La₂CuAgSe₄ — ML-estimated band-gap energy: 1.7 eV

Eu3N0.4As0.6WO9 — ML-estimated band-gap energy: 2.6 eV

MgSn0.9Ge0.1As2 — ML-estimated band-gap energy: 1.3 eV

TlIn₀.₀₂Ga₀.₉₈Se₂ — ML-estimated band-gap energy: 1.6 eV

Hg₃Bi₂(SeCl₄)₂ — ML-estimated band-gap energy: 3.1 eV

CsMnI₀.₇₇Br₂.₂₃ — ML-estimated band-gap energy: 3.4 eV

Sc2S2Se — ML-estimated band-gap energy: 2.7 eV

TaCd2BN4 — ML-estimated band-gap energy: 2.3 eV